Calculated results with some random noise added

At the approximate HSE06 level, the first-neighbour pair formed by the Ga monovacancy and a single Zn atom replacing Ga in β-Ga2O3 (remark: Zn_Ga–v_Ga(-3) may not be converged; Zn_Ga–v_Ga(-4) may not be converged; Zn_Ga–v_Ga can rearrange into a lower defect) shows a ε(-3/-4) referenced to the valence band edge of 2.77 eV. At the approximate HSE06 level, the first-neighbour pair formed by one Ga atom in place of a host Al atom and the Al monovacancy in θ-Al2O3 shows a thermodynamic charge transition level (-1/-2) from the valence band of 1.64 eV. At the approximate HSE06 level, an O interstitial beside an O atom at an interstitial site in monoclinic HfO2 (remark: O_i–O_i(0) is lower with its parts further apart) shows a thermodynamic charge transition level (+1/0) from the valence band of 1.1 eV. According to approximate HSE06, Y on Hf's site next to Y on Hf's site in HfZrO4 (Pc) (an ordered alloy) has a transition level above valence band (0/-2) of 1.27 eV.